Estimates from a network trained on simulations for real and hypothetical materials (not calculations)

1. ZnAl2Se3S [P1], (001) surface: ML-r2SCAN meta-GGA ionisation energy 6.2 eV